Learned estimates of DFT results for known or invented materials (not simulated directly):

ML-HSE run on barium metaphosphate [P3̄1m], (101̄1) slab, from the bulk band edges finished: E_vac − E_VBM = 8.34 eV
ML-r²SCAN+rVV10 run on Nd2(SO4)3 [C2] finished: ΔEf = -2.32 eV/atom
ML-r²SCAN run on Ge₅Te₆ [R3̄m] finished: estimated Eg = 0.00 eV
ML-r²SCAN+rVV10 with HSE06 band edges run on InGaP₂(100) [zincblende (110)] contacted by V₃B₄(001) (remark: this method failed a lab check) finished: n-type Schottky barrier height = 0.93 eV
ML-r²SCAN run on gallium tantalate [Pbcn] finished: electron effective mass = 1.02 m_0
ML-r²SCAN run on oxygen in rhodium at 550 K finished: intergranular segregation free energy = -1.19 eV
ML-r²SCAN+rVV10 run on FrGdS4 [P4/nbm] finished: bulk modulus B0 = 46.2 GPa
ML-r²SCAN run on CdCoGe [R3̄m] finished: ΔEf = 0.07 eV/atom
ML-HSE06, on the structure from r²SCAN+U run on InVU₃MgO₁₃ [P3] finished: ε_inf = 4.70
ML-RPBE run on Ta₃LaO₉ [P2₁/m], (101̄) slab finished: DFT-RPBE adsorption energy E_ads of H = 1.35 eV
ML-r²SCAN run on Ga₂Rh₃Mg₃B [P6̄2m] finished: ΔEf = -0.53 eV/atom
ML-DD-RSH-CAM run on HfNa₂Si₂O₇ [P1̄], As-on-O substitution (remark: further charges may be stable) finished: (−/0) level relative to the valence band maximum = 5.43 eV
ML-r²SCAN+rVV10 with HSE06 band edges run on Fe(110) on ZnO(10−10) (wurtzite structure) finished: n-type Schottky barrier height = -0.05 eV
ML-HSE run on amorphous Al50Si30La20 oxide (remark: a learned potential made the glass) finished: estimated band gap (tail states included) = 5.54 eV
ML-r²SCAN run on RhSnAl₂Y [Cmmm] finished: ΔEf = -0.74 eV/atom
ML-r²SCAN run on Pt₂Ir₃P₂ [Cmcm], (001) slab finished: ΔE_H* (r2SCAN) = -0.60 eV
ML-HSE run on (BiH₄)₂C₂O₄·H₂O [P2₁2₁2] finished: estimated Eg = 4.12 eV
ML-r²SCAN+rVV10 with HSE06 band edges run on AlP(110)/Zn₂V₂O₇(021) interface finished: hole barrier from AlP into Zn₂V₂O₇ = 2.10 eV
ML-HSE run on C₈H₅F₃OS [P2₁/c] finished: ε_inf = 2.74
ML-r²SCAN+rVV10 run on Ba₃GeS₅ [P2/m] finished: modulus of rigidity (G) = 22.1 GPa
ML-r²SCAN+rVV10 run on amorphous Ge₄₀Sb₁₆Se₄₄ (remark: a learned potential made the glass) finished: formation energy = -0.08 eV/atom
ML-HSE run on Ga₃₁BiO₄₈ [P1] finished: ε_inf = 3.90
ML-r²SCAN run on Pd₈Mo₂₁Re₃ [P1] finished: modulus of rigidity (G) = 104 GPa
ML-r²SCAN run on Y9Mg4Ir [P63/mmc], (11-20) surface finished: vacuum work function = 3.16 eV
ML-r²SCAN run on amorphous Bi₁₆Sb₂₆Te₅₈ (remark: a learned potential made the glass) finished: static dielectric constant = 41.7
ML-r²SCAN run on Ir₂BaGeP [I4mm] finished: bare plasma frequency ωpl = 3.62 eV
ML-r²SCAN+U run on SbAsO₅P [P1̄] finished: bulk modulus B0 = 26.6 GPa
ML-r²SCAN+rVV10 with HSE06 band edges run on SnO₂(110) (rutile structure) covered by Ba(110) finished: n-type Schottky barrier height = -0.73 eV
ML-r²SCAN run on La3Al2In2Cu2 [P-3] finished: bulk modulus B0 = 60 GPa
ML-r²SCAN with HSE06 band edges run on AlAs(001)–Hf interface (remark: this method failed a lab check) finished: n-type Schottky barrier height = 0.65 eV
ML-r²SCAN+rVV10 run on Fe2HfSe4 [P-1] (remark: without LO-TO splitting) finished: highest Γ-point phonon frequency = 250 cm-1
an ML model of a dielectric-dependent hybrid+SOC run on β-(InₓGa₁₋ₓ)₂O₃ (x = 0.25)/β-(AlₓGa₁₋ₓ)₂O₃ (x = 0.25) interface on a (010) β-Ga₂O₃ substrate (remark: this method failed a lab check) finished: hole barrier from β-In₀.₅Ga₁.₅O₃ into β-Al₀.₅Ga₁.₅O₃ = -0.02 eV